Q: What does ML-r²SCAN give for triclinic Hf-Ga-Ni-Ir compound Hf2GaNi3Ir6 (space group P-1, no. 2)?
A: The RMS Fermi velocity is 2.8 ×10⁵ m/s.